Crystal, Symmetry, Method, Remark, Highest zone-center phonon [cm⁻¹]
monoclinic BiLaS₃, P2₁/m, ML-r2SCAN+rVV10, without LO-TO splitting, 306
monoclinic FePrGe₂O₇, P2₁/c, ML-r2SCAN+U, without LO-TO splitting, 871
Li2Ge4O9, P-3c1, ML-r2SCANh, without LO-TO splitting, 840
Li4Sn, C2/m, ML-r2SCAN, without LO-TO splitting, 412
tetragonal CdZn₇Li₈As₈, P4/nmm, ML-r2SCAN, without LO-TO splitting, 360
monoclinic C₁₁H₁₀N₂O₃, P2₁/m, ML-r2SCAN+rVV10, without LO-TO splitting, 3306
triclinic BSbV₃Se₈, P-1, ML-r2SCAN, without LO-TO splitting, 650
rhombohedral ScBaTe₂, R-3m, ML-r2SCAN+rVV10, without LO-TO splitting, 192
triclinic TiCr₂CoO₆, P1, ML-r2SCAN+U, without LO-TO splitting, 685
Ba8HfSn7O24, I4/mmm, ML-HSE06, without LO-TO splitting, 779
FeSn2(CN)6, P-3, ML-r2SCAN, without LO-TO splitting, 2232
orthorhombic SiOSe, Pnma, ML-r2SCAN, without LO-TO splitting, 1063
monoclinic MoBi₂RbO₉, C2, ML-r2SCAN, without LO-TO splitting, 814
trigonal Fe₂Mn₄ScH₁₁F₆, P-3m1, ML-r2SCAN+U, without LO-TO splitting, 1968
cubic Zn₃Ni₂₀B₆, Fm-3m, ML-r2SCAN, without LO-TO splitting, 574
Bi2Fe4O9, Pbam, ML-r2SCAN+U, without LO-TO splitting, 804